Machine-learning estimates, not calculations

ML-HSE06 hybrid DFT predicts that S on O's site next to interstitial Cr in monoclinic HfO2 (space group P21/c) (remark: shallow levels aren't counted) has a charge-state transition level (-/2-) referenced to the VBM of 5.41 eV. surrogate HSE06 hybrid DFT predicts that Br on O's site next to P on Al's site in alpha-Al2O3 (space group R-3c) (remark: shallow levels aren't counted) has a charge-state transition level (-/3-) referenced to the VBM of 6.88 eV. estimated HSE06 hybrid DFT gives the boron self-interstitial next to the copper interstitial in h-BN (space group P6_3/mmc, hexagonal) (remark: shallow levels aren't counted) a charge-state transition level (0/-) referenced to the VBM of 4.27 eV. ML-predicted HSE06 hybrid DFT predicts that a sulfur dopant on an oxygen site next to a tellurium dopant on an oxygen site in α-quartz GeO2 (space group P3_121, trigonal) (remark: shallow levels aren't counted) has a charge-state transition level (2+/+) referenced to the VBM of 2.01 eV.